Approximate values from a learned model for materials that may not exist (not first-principles results):

Q: What does ML-r²SCAN give for Se<sub>2</sub>NiGa<sub>3</sub> [No. 194]?
A: The C<sub>12</sub> is 47 GPa.

Q: What does ML-r²SCAN give for ordered Al<sub>0.3</sub>Ga<sub>0.7</sub> [No. 139]?
A: The lowest volume plasmon energy E<sub>p</sub> is 14.4 eV.

Task: estimate the ML-r2SCAN+rVV10 with HSE06 band edges result for Pb<sub>3</sub>O<sub>4</sub> (100) [Pbam] on GeTe (100) [Fm-3m].
Answer: electron barrier from GeTe into Pb<sub>3</sub>O<sub>4</sub> -0.58 eV

Task: estimate the ML-r2SCANh result for Ge<sub>2</sub>Te<sub>3</sub> [No. 12].
Answer: density ρ 4.95 g cm⁻³

Task: estimate the ML-r²SCAN result for Ga<sub>6</sub>NiY [No. 123].
Answer: lowest free-carrier plasma energy 4.14 eV

Task: estimate the ML-r2SCAN+rVV10 and r2SCAN result for HgCd3Te4 [Amm2].
Answer: Fröhlich electron-phonon coupling parameter for holes 0.65

Task: estimate the ML-r²SCAN result for Sr3Zn4Ir2Rh9 [R-3m].
Answer: minimum principal-axis bare plasma energy ħω_p,min 1.90 eV

Task: estimate the ML-r²SCAN result for Li2AsS2N [Cmc21].
Answer: vibrational free energy at 1000 K -264 meV atom⁻¹